Within ML-r2SCAN with HSE06 band edges, Cu2As on AlAs(001) (remark: this method failed a lab check) is found to have an electron barrier of 1.0 eV.
Within ML-DFT (r2SCAN), PdCuPtIn [F-43m] is found to have a formation energy of -0.4 eV/atom.
Within ML-DFT (r2SCAN), a dilute In solute in Pd [Fm-3m] is found to have a heat of solution from its element of -2.0 eV.
NASICON-type LZP [R-3c, No. 167] was studied in ML-hybrid DFT (HSE06), where its estimated band gap equals 6.3 eV.
P4/mmm TiAl(110) on P21/c Sr2B2O5(001) was studied in ML-r2SCAN+rVV10 (remark: this method failed a lab check), where its work of separation equals 1.1 J/m².
Within ML-DFT (r2SCAN), the (11-20) surface of LiBi3SiO7 [P63] is found to have an ionization energy of 5.2 eV.
Within ML-r2SCAN+rVV10, tetragonal KMgSnTe4 [I-42m, No. 121] is found to have a formation energy of -0.6 eV/atom.
In0.4375Ga0.5625As0.0625P0.9375/AlAs0.625P0.375 on GaAs(110) was studied in ML-HSE06+SOC (remark: this method failed a lab check), where its hole barrier from the first layer into the second equals 0.3 eV.
A (100) slab of triclinic FeC6H2O4N2·2H2O [P-1, No. 2] (from the bulk band edges) was studied in ML-r2SCAN+rVV10, where its ionization energy equals 4.4 eV.
trigonal OsOCl3 [P31c, No. 159] was studied in ML-hybrid DFT (HSE06), where its estimated band gap equals 1.4 eV.
orthorhombic Sc2ZrZn [Imm2, No. 44] was studied in ML-DFT (r2SCAN), where its plasma frequency equals 3.1 eV.
Within ML-DFT (PBEsol), KTmAgO2 [R-3m] is found to have a shear modulus of 31 GPa.
orthorhombic HgW4S8 [Amm2, No. 38] was studied in ML-hybrid DFT (HSE06), where its electronic permittivity equals 10.
Within ML-r2SCAN with HSE06 band edges, Cu2As on diamond(001) (remark: this method failed a lab check) is found to have an electron barrier of 4.4 eV.
rhombohedral La4HfSi4Ni12Rh [R-3, No. 148] was studied in ML-DFT (r2SCAN), where its plasma frequency equals 2.1 eV.
Within ML-HSE06+SOC, InAs1−xPx (x = 0.25)/Al0.125Ga0.875As0.8125P0.1875 (substrate: GaSb(001)) (remark: this method failed a lab check) is found to have a hole barrier from the first layer into the second of -0.3 eV.
I4/mmm La2O2Te(102)/Fm-3m Cu(111), coincidence cell 2 was studied in ML-r2SCAN+rVV10 (remark: this method failed a lab check), where its work of separation equals 1.1 J/m².
Within ML-r2SCAN+rVV10, Sb(0001) on SrF2(110) (fluorite structure) (remark: this method failed a lab check) is found to have a work of separation of 0.2 J/m².
Within ML-r2SCAN with HSE06's shift, Zr17.1Ta9.8Si4.8O68.3 glass (remark: a learned potential made the glass; this method failed a lab check) is found to have an estimated Tauc gap of 5.0 eV.
Within ML-r2SCAN+rVV10 with HSE06 band edges, a film of Cmc2_1 BaMgF4(010) on F-43m YPtSb(100) is found to have a valence offset (film less substrate) of -7.1 eV.
Within an ML model of a learned potential, silicon-antimony-tellurium-selenium glass (5 at.% Si, 21 at.% Sb, 13 at.% Te and 61 at.% Se) is found to have a density of 4.9 g/cm³.
Ga and Ba on each other's sites in orthorhombic Ba3GaSb3 [Cmce, No. 64] (charge: 0) was studied in ML-r2SCAN+rVV10, where its energy to exchange two nearby atoms equals 3.2 eV.
Within ML-r2SCAN+rVV10 with HSE06 band edges, YPO4(100) (zircon structure) with an Au(111) overlayer is found to have an electron barrier of 4.3 eV.
Within ML-DFT (r2SCAN), a (110) slab of tetragonal CaPbS2 [I4_1/amd, No. 141] is found to have an ionization energy of 4.5 eV.